Output of a DFT surrogate for possibly hypothetical materials (not calculations):

When amorphous Ge23Se71Si6 is calculated with ML-r2SCAN+D3 (remark: a learned potential made the glass), the energy of formation per atom is -0.19 eV per atom.